| compound | system | functional | solution energy relative to the elemental solute [eV] |
|---|---|---|---|
| face-centered cubic Ni | dilute Mn dopant | ML-r2SCAN | -0.43 |
| beta-W | dilute Ti dopant | ML-r2SCAN | -0.39 |